Q: What does ML-r²SCAN+rVV10 with HSE06 band edges give for α-Pt2Si(112) on orthorhombic InI(010) (remark: this method failed a lab check)?
A: The electron barrier is 0.92 eV.

Q: What does ML-r²SCAN+rVV10 with HSE06 band edges give for monoclinic Co2Al9(101) on cubic GaAs(111)B (remark: this method failed a lab check)?
A: The electron barrier is 0.87 eV.

Q: What does ML-r²SCAN+rVV10 with HSE06 band edges give for hexagonal Pd2Si(11-21) on cubic BaZrO3(110) (remark: this method failed a lab check)?
A: The electron barrier is 1.01 eV.

Task: estimate the ML-r²SCAN+rVV10 with HSE06 band edges result for P63/mmc TaS2(0001) on F-43m SiC(110) (remark: this method failed a lab check).
Answer: electron barrier 0.70 eV

Q: What does ML-r²SCAN+rVV10 with HSE06 band edges give for cubic MgAu(100) on cubic RuSi(110) (remark: this method failed a lab check)?
A: The electron barrier is 0.42 eV.

Q: What does ML-r²SCAN+rVV10 with HSE06 band edges give for Pm-3m HoHg(110) on Pnma GeS(100) (remark: this method failed a lab check; 4f levels left out)?
A: The electron barrier is 0.54 eV.

Task: estimate the ML-r²SCAN+rVV10 with HSE06 band edges result for hexagonal WN(10-12) on orthorhombic FeP2(001) (remark: this method failed a lab check).
Answer: electron barrier 0.76 eV

Task: estimate the ML-r²SCAN+rVV10 with HSE06 band edges result for CsCl-type NdZn(110) on trigonal MgBr2(0001) (remark: this method failed a lab check; 4f levels left out).
Answer: electron barrier 0.39 eV

Q: What does ML-r²SCAN+rVV10 with HSE06 band edges give for Pm-3m SrMg(110) on Pnma CaTiO3(100) (remark: this method failed a lab check)?
A: The electron barrier is 0.13 eV.

Q: What does ML-r²SCAN+rVV10 with HSE06 band edges give for bcc K(111) on chalcopyrite-type CuPN2(110) (remark: this method failed a lab check)?
A: The electron barrier is 1.96 eV.

Task: estimate the ML-r²SCAN+rVV10 with HSE06 band edges result for cubic AuZn(110) on cubic Lu2O3(110) (remark: this method failed a lab check).
Answer: electron barrier 2.30 eV

Task: estimate the ML-r²SCAN+rVV10 with HSE06 band edges result for P-3m1 Sb2Te(0001) on P63/mmc AgAlO2(11-20) (remark: this method failed a lab check).
Answer: electron barrier 1.40 eV

Task: estimate the ML-r²SCAN+rVV10 with HSE06 band edges result for Pm-3m MgAg(110) on Ia-3d Y3Al5O12(110) (remark: this method failed a lab check).
Answer: electron barrier 1.68 eV

Q: What does ML-r²SCAN+rVV10 with HSE06 band edges give for tetragonal SrNb4O6(001) on PbFCl-type BaHBr(001) (remark: this method failed a lab check)?
A: The electron barrier is 0.85 eV.

Q: What does ML-r²SCAN+rVV10 with HSE06 band edges give for cubic LaMg(110) on trigonal ZrS2(0001) (remark: this method failed a lab check)?
A: The electron barrier is 0.20 eV.

Task: estimate the ML-r²SCAN+rVV10 with HSE06 band edges result for hexagonal WC(10-10) on orthorhombic SiS2(010) (remark: this method failed a lab check).
Answer: electron barrier 2.26 eV

Q: What does ML-r²SCAN+rVV10 with HSE06 band edges give for tetragonal TiAl3(112) on rhombohedral MgPSe3(0001) (remark: this method failed a lab check)?
A: The electron barrier is 1.47 eV.

Q: What does ML-r²SCAN+rVV10 with HSE06 band edges give for orthorhombic YGe(001) on vacancy-ordered double perovskite Cs2ZrCl6(110), fit 2 (remark: this method failed a lab check)?
A: The electron barrier is 0.36 eV.

Q: What does ML-r²SCAN+rVV10 with HSE06 band edges give for hexagonal PtSn(10-10) on orthorhombic MoO3(100) (remark: this method failed a lab check)?
A: The electron barrier is 0.28 eV.

Q: What does ML-r²SCAN+rVV10 with HSE06 band edges give for cubic LaMg(110) on tetragonal ZnGeAs2(110) (remark: this method failed a lab check)?
A: The electron barrier is 0.40 eV.

Task: estimate the ML-r²SCAN+rVV10 with HSE06 band edges result for B2 ErMg(100) on tetragonal ThOTe(001) (remark: this method failed a lab check; 4f levels left out).
Answer: electron barrier -0.35 eV

Task: estimate the ML-r²SCAN+rVV10 with HSE06 band edges result for hexagonal MoC(10-10) on rhombohedral BaSiF6(11-20) (remark: this method failed a lab check).
Answer: electron barrier 5.14 eV

Task: estimate the ML-r²SCAN+rVV10 with HSE06 band edges result for tetragonal FeNi(101) on orthorhombic Si2N2O(110) (remark: this method failed a lab check).
Answer: electron barrier 3.92 eV

Task: estimate the ML-r²SCAN+rVV10 with HSE06 band edges result for tetragonal MnIr(101) on cubic CdS(110) (remark: this method failed a lab check).
Answer: electron barrier -0.14 eV

Task: estimate the ML-r²SCAN+rVV10 with HSE06 band edges result for hexagonal NbN(10-10) on cubic GaP(100), fit 2 (remark: this method failed a lab check).
Answer: electron barrier 1.67 eV

Q: What does ML-r²SCAN+rVV10 with HSE06 band edges give for fcc Pt(111) on tetragonal Ba2ZrO4(110) (remark: this method failed a lab check)?
A: The electron barrier is 2.20 eV.

Task: estimate the ML-r²SCAN+rVV10 with HSE06 band edges result for cubic FeCo(110) on orthorhombic NdRhO3(100) (remark: this method failed a lab check; 4f levels left out).
Answer: electron barrier 0.87 eV

Task: estimate the ML-r²SCAN+rVV10 with HSE06 band edges result for fcc Ag(100) on monoclinic B4C(010) (remark: this method failed a lab check).
Answer: electron barrier 2.38 eV

Q: What does ML-r²SCAN+rVV10 with HSE06 band edges give for antifluorite Rh2P(100) on orthorhombic Ba3P4(110) (remark: this method failed a lab check)?
A: The electron barrier is 0.44 eV.

Task: estimate the ML-r²SCAN+rVV10 with HSE06 band edges result for tetragonal ZrH2(112) on rhombohedral Fe2O3(01-12) (remark: this method failed a lab check).
Answer: electron barrier 1.10 eV

Q: What does ML-r²SCAN+rVV10 with HSE06 band edges give for fcc Al(111) on cubic ScPdSb(110) (remark: this method failed a lab check)?
A: The electron barrier is 0.36 eV.

Task: estimate the ML-r²SCAN+rVV10 with HSE06 band edges result for Pm-3m TiRu(111) on P63/mmc InSe(0001), fit 2 (remark: this method failed a lab check).
Answer: electron barrier 0.52 eV